Estimated by a model fitted to DFT

Compound & System & Method & Remark & Thermodynamic charge transition level (-1/-2) from the valence band [eV] \\
\hline
baddeleyite-type HfO2 & Si on O's site next to W on Hf's site & estimated HSE06 & shallow levels aren't counted & 4.51 \\